Estimates, from a fitted model

Columns: ML-estimated energy gap [eV]; ML-estimated enthalpy of formation [eV/atom]; ML-estimated volume per atom [Å³]; ML-estimated Debye temperature θ_D [K]; ML-estimated linear thermal expansion coefficient [×10⁻⁶ K⁻¹]
Na4.4Rb0.6InO4, 3.20, -1.65, 15.6, 363, 21
Rb4BaZnC2, 1.54, 0.03, 35, 136, 27
S2I6Se5, 1.83, 0.01, 35, 118, 34
Ba3.75Sr1.25S4Te, 3.35, -2.33, 33, 229, 14
Zn2InAgSe4, 1.42, -0.64, 25, 219, 7.1
Rb0.8Re1.2PdC2, 1.50, 0.12, 19.0, 235, 14
Ga0.11Er0.89VO4, 3.56, -3.09, 13.0, 426, 4.7
Ca2Sb4O11, 4.04, -2.13, 13.4, 434, 9
Tc1.16Ru0.84As3, 0.46, -0.35, 16.2, 407, 8
Zn0.9Cd0.1Cu2SiTe4, 1.46, -0.27, 26, 227, 10
Na2Cd(SO3)2, 4.96, -1.70, 13.7, 334, 21
Hg7.5P4Cl1.5Br4.5, 2.03, -0.42, 26, 135, 25
NbTa2NO5, 0.64, -2.62, 11.6, 455, 5.6
Te22Mo3C9, 0.89, 0.42, 29, 138, 19
KNa8In3P6, 1.50, -0.53, 24, 291, 24
NiS1.8O0.2, 0.55, -0.47, 15.4, 401, 12
CuSi2BiTe6, 0.51, -0.19, 30, 163, 13
Zn2NCl0.4Br0.6, 3.13, -0.69, 17.6, 299, 13
Ta11Fe5O30, 2.37, -2.76, 11.6, 450, 5.4
RbCd(BiO2)3, 2.69, -1.31, 18.1, 210, 16
BiP2.97As0.03Pb3O12, 3.74, -2.03, 14.4, 286, 14
As1.98P0.02Rh (P21/c), 1.07, -0.50, 17.1, 422, 8
Cs2Cd0.26Hg5.74S7, 1.65, -0.54, 28, 147, 17
Cs2AgBi0.31Sb0.69Br6 (Fm-3m), 2.13, -1.24, 36, 138, 26